A fitted model's guesses (not simulated directly):

formula; symmetry; method; remark; highest zone-center phonon frequency [cm-1]
tetragonal Al₇AuLa₂; P4mm; ML-r2SCAN; without LO-TO splitting; 363
rhombohedral Ba₂HfTa₂O₁₂B₂; R-3; ML-r2SCANh; without LO-TO splitting; 1223
monoclinic WRhNiCuO₄; P2/m; ML-r2SCAN; without LO-TO splitting; 745
monoclinic Ba₂HgB₂O₆; C2/m; ML-r2SCAN0; without LO-TO splitting; 1346
trigonal Sc₅Cu₃Si₂Ag₅; P-3; ML-r2SCAN; without LO-TO splitting; 316
triclinic TiCaH₃Br₃; P-1; ML-r2SCAN+rVV10; without LO-TO splitting; 1873
monoclinic W₂InAgO₈; C2/m; ML-r2SCANh; without LO-TO splitting; 965
Zn3MnO4; C2/m; ML-r2SCAN+U; without LO-TO splitting; 539
Al4Ti2O9; Cc; ML-r2SCAN+U; without LO-TO splitting; 814
orthorhombic AgFe₇Mg₁₄H₆Se₂O₃₂; Cmcm; ML-r2SCAN+U; without LO-TO splitting; 2804
tetragonal Ba₄Si₃O₁₀; I4/mmm; ML-r2SCAN; without LO-TO splitting; 806
ZnV₂C MAX phase; -; ML-r2SCAN; without LO-TO splitting; 720
LiNdO2; P21/c; ML-r2SCAN; without LO-TO splitting; 609
hexagonal PdBaAs; P6₃/mmc; ML-r2SCAN; without LO-TO splitting; 199
orthorhombic NbAuCs₂Se₄; Fddd; ML-r2SCAN+rVV10; without LO-TO splitting; 312
triclinic Cu₃V₂MnF₂₇; P-1; ML-r2SCAN+U+rVV10; without LO-TO splitting; 827